ML estimates for known or invented materials (not calculations):

ML-DFT (r2SCAN) run on Zr5Ni4P4 (Pmmn) finished: mean imaginary dielectric constant ε₂ due to interband transitions at wavelengths of 800 to 2500 nm = 33